These calculated values have been blurred a little, so none is exact.

When C on O's site next to Zr on Hf's site in HfO2 (Pca21) is treated with approximate PBE0, the metastable transition level ε(0/+) measured from the VBM is 3.13 eV.
Applied to Ca on Zr's site next to La on Zr's site in monoclinic ZrO2 (P21/c), approximate HSE06 gives the metastable transition level ε(3-/2-) measured from the VBM as about 1.22 eV.
Question: For a tantalum–chlorine defect pair (Ta$_{Zr}$–Cl$_{O}$) in m-zirconium oxide, what is the metastable transition level ε(2+/3+) measured from the VBM in approximate r2SCAN? Answer: -0.45 eV.
The metastable transition level ε(2-/-) measured from the VBM that approximate HSE06 assigns to a vacancy of O next to a vacancy of Ti in anatase TiO2 (I41/amd) is about 1.4 eV.
The approximate PBE0 functional places the metastable transition level ε(0/+) measured from the VBM for a fluorine-on-oxygen substitution (F$_{O}$) in C-type yttrium(III) oxide at about 5.57 eV.
Next is a vacancy–phosphorus defect pair (Va$_{O}$–P$_{Si}$) in hafnium orthosilicate (#141), where approximate r2SCAN puts the metastable transition level ε(2-/-) measured from the VBM at about 4.88 eV.
Approximate HSE06 metastable transition level ε(4-/3-) measured from the VBM for Ge on Al's site next to Zn on Al's site in α-Al2O3 (R-3c) (remark: some electrons of Ge_Al–Zn_Al(-4) may be the host's own; Ge_Al–Zn_Al(-4) may not be converged): about 8.5 eV.
Entry for a sulfur-on-oxygen substitution (S$_{O}$) in β-gallia (#12): approximate HSE06 metastable transition level ε(0/+) measured from the VBM = 1.50 eV.
The approximate r2SCAN value of the metastable transition level ε(0/+) measured from the VBM for a fluorine–arsenic defect pair (F$_{O}$–As$_{Ge}$) in rutile germanium oxide is about 1.79 eV.
System: a scandium–aluminum defect pair (Sc$_{Zr}$–Al$_{Zr}$) in monoclinic zirconium oxide; functional: approximate r2SCAN; metastable transition level ε(2-/-) measured from the VBM: about 0.65 eV.
What does approximate r2SCAN give for the metastable transition level ε(-/0) measured from the VBM of a hydrogen–vacancy defect pair (H$_{i}$–Va$_{N}$) in sinoite (disilicon dinitride oxide) (remark: v_N–H_i(0) can rearrange into a lower defect; v_N–H_i can rearrange into a lower defect)? 5.21 eV.
[approximate r2SCAN] The metastable transition level ε(0/+) measured from the VBM for a vacancy–aluminum defect pair (Va$_{Ga}$–Al$_{Zn}$) in indium gallium zinc oxide (#10, long-range-ordered alloy) (remark: the host may rearrange around Al_Zn–v_Ga(+1); Al_Zn–v_Ga can rearrange into a lower defect) is about 0.32 eV.
We consider a sulfur–germanium defect pair (S$_{N}$–Ge$_{Al}$) in aluminium nitride, for which the approximate r2SCAN metastable transition level ε(+/2+) measured from the VBM is 2.91 eV.
The approximate r2SCAN result for the metastable transition level ε(3-/2-) measured from the VBM of a vacancy–silicon defect pair (Va$_{O}$–Si$_{Al}$) in θ-aluminium oxide (#12) is about 5.40 eV.
